Compound	Space group	Case	Method	Remark	Result
Rb2UTe3	C2/m	Te and Rb on each other's sites, charge: 0	ML-DFT (r2SCAN)	-	energy to exchange two nearby atoms 3.38 eV
Bi (0001)–GeS monolayer interface	-	-	ML-r2SCAN+rVV10 with HSE06 band edges	this method failed a lab check	electron barrier 1.06 eV
Ca5Pb2NbBr16	P1	-	ML-HSEsol	-	formation energy -1.77 eV/atom
a-Lu0.53Al0.47O1.25N0.17	-	-	ML-DFT (r2SCAN)	a learned potential made the glass	static dielectric constant 12.9
La2Re7Ga8	P42/m	-	ML-DFT (r2SCAN)	-	plasma frequency 1.78 eV
a-La2O3-SiO2-Al2O3 (molar ratio 43.3:42.5:14.2)	-	-	ML-DFT (r2SCAN)	a learned potential made the glass	formation energy -3.44 eV/atom
zinc-blende CdO	-	(210) face, from the bulk band edges	ML-hybrid DFT (HSE06)	-	ionization potential 6.17 eV
PdZnAl	Cmcm	(130) surface	an ML model of the study of adsorption in HSE06+D4 (starting from r2SCAN's structures)	-	adsorption energy of CH3 by HSE06+D4 0.52 eV
PbGeO4	Cmmm	(131) surface, from the bulk band edges	ML-DFT (r2SCAN)	-	ionization potential 7.53 eV
yavapaiite-type BaTi(PO4)2	-	(100) face, from the bulk band edges	ML-DFT (r2SCAN)	-	ionization potential 9.27 eV
amorphous Al2O3 with a Cr3Zr overlayer	-	-	ML-DFT (r2SCAN)	a learned potential made the glass	unrelaxed work of separation 2.98 J/m²
HfV4O12	Pbcn	(110) face	ML-DFT (r2SCAN)	-	ionization potential 8.81 eV
interface of GaAs0.625Sb0.375 with Zn0.0625Cd0.9375Se (substrate: GaAs(110))	-	-	ML-HSE06 with spin–orbit coupling	this method failed a lab check	electron barrier from the first layer into the second -0.61 eV
WC (11-20) (P-6m2)/CdS (10-10) (P63mc) interface	-	-	ML-r2SCAN+rVV10 with HSE06 band edges	this method failed a lab check	electron barrier 0.31 eV
InSiSe3	C2/m	-	ML-r2SCAN+rVV10	-	shear modulus 16.0 GPa
amorphous Al2O3 with a crystalline W3Al overlayer, with 7 O/nm² at the interface	-	-	ML-DFT (r2SCAN)	a learned potential made the glass; this method failed a lab check	effective work function 4.55 eV
CaBiO2Br	Cmcm	(010) face, from the bulk band edges	ML-DFT (r2SCAN)	-	ionization potential 6.63 eV
a-Ta2O5-ZrO2-Al2O3 (molar ratio 48.8:37.4:13.8)	-	-	ML-r2SCAN+rVV10	a learned potential made the glass	Young's modulus 105 GPa
amorphous Ti68Te25Nb7 oxide	-	-	ML-r2SCAN+rVV10	a learned potential made the glass	formation energy -2.70 eV/atom
Te	P3121	H_i	ML-r2SCAN+rVV10 with HSE06 band edges	further charges may be stable	transition level above valence band (+1/0) 0.53 eV
Sc3InSn8Sb4Te20	Cmc21	V_Te⁰, in the tellurium-rich limit	ML-r2SCAN+rVV10	-	formation energy 1.39 eV
AgTaO3/Sr0.5Ca0.5HfO3 on BaZrO3(001)	-	-	an ML model of a dielectric-dependent hybrid with spin–orbit coupling	this method failed a lab check	hole barrier from the first layer into the second 1.03 eV
AlGeSe3	R-3	(0001) surface	ML-r2SCAN+rVV10	-	ionization potential 6.16 eV
triclinic Ag2Mo2O7	-	Sr_Ag	ML-r2SCAN with HSE06 band edges	further charges may be stable	transition level above valence band (+1/0) 2.57 eV
Hg2CdTe2Se	Cmc21	interstitial H	an ML model of the study of a defect (r2SCAN+rVV10, against HSE06's band edges)	further charges may be stable	defect's formation energy in mid-gap, under the growth that favours it 1.12 eV
Sc2GaSbO7	P4	-	ML-DFT (r2SCAN)	-	electronic permittivity 4.28
amorphous Al44Hf40Si8Ti8 oxide	-	-	ML-r2SCAN+rVV10	a learned potential made the glass	density 6.05 g/cm³
amorphous Sn30Se35Te35	-	-	ML-DFT (r2SCAN)	a learned potential made the glass	static dielectric constant 27.0
C20H11ClN2O3	P-1	-	ML-hybrid DFT (HSE06)	-	estimated band gap 2.69 eV
a-Ge0.82Y0.18O1.21N0.47	-	-	ML-hybrid DFT (HSE06)	a learned potential made the glass	estimated gap with tail states 3.70 eV
ZnO	P63mc	S_O	ML-r2SCAN with HSE06 band edges	further charges may be stable	transition level above valence band (0/-1) 3.50 eV
Ca2Ti2CN2	R-3m	-	ML-DFT (r2SCAN)	-	bulk modulus 110 GPa